formula	symmetry	functional	ħω_p [eV]
Cu12Pt2Si7	#174	ML-r2SCAN	4.05
Nb4WMn5	P4/mmm	ML-r2SCAN	4.44
CuGeS3	#62	ML-r2SCAN	1.84
SmNi4Sn2	#140	ML-r2SCAN	3.38
Zr4CuGe	#124	ML-r2SCAN	2.90
V6InFe2F24	#71	ML-r²SCAN+U	0.48
SrZr2TeIr3Pd9	#164	ML-r2SCAN	3.17
BaZn2In6Au27	#166	ML-r2SCAN	4.56
HoPd3B	#156	ML-r2SCAN	3.65
FePt2In	#123	ML-r2SCAN	5.00
Ni8Pt6Al	#2	ML-r2SCAN	4.35
Cu2Te12H3Rh5	I-4	ML-r²SCAN+rVV10	1.92